## CsCl-type LiTl(100) contact on cubic InSb(110)
ML-r2SCAN+rVV10 with HSE06 band edges results
remark: this method failed a lab check
n-type SBH: -0.23 eV

## tetragonal Zr2Ni(110) contact on tetragonal CsAgO(101)
ML-r2SCAN+rVV10 with HSE06 band edges results
remark: this method failed a lab check
n-type SBH: 0.28 eV

## Pm-3m MgAg(100) on P21/c TaON(100)
ML-r2SCAN+rVV10 with HSE06 band edges results
remark: this method failed a lab check
n-type SBH: 0.33 eV

## cubic TiRu(100) contact on SiO2(100) (P4_12_12)
ML-r2SCAN+rVV10 with HSE06 band edges results
remark: this method failed a lab check
n-type SBH: 2.73 eV